{"formula": "BaAlGe", "sg": "P-6m2", "case": "neutral Al vacancy, Al-rich", "xc": "ML-r2SCAN", "formation enthalpy [eV]": 0.6}
{"formula": "rhombohedral Gd-Hf-Bi compound GdHfBi2", "sg": "R-3m", "case": "neutral point defect V_Bi, Bi-rich", "xc": "ML-r2SCAN", "formation enthalpy [eV]": 2.9}
{"formula": "tetragonal scandium cobalt osmium silicide Sc2CoOs3Si4", "sg": "P-4m2", "case": "neutral point defect V_Sc, Sc-rich", "xc": "ML-r2SCAN", "formation enthalpy [eV]": 4.5}
{"formula": "ScFe2Al", "sg": "Fm-3m", "case": "neutral Fe vacancy, Fe-rich", "xc": "ML-r2SCAN", "formation enthalpy [eV]": 0.2}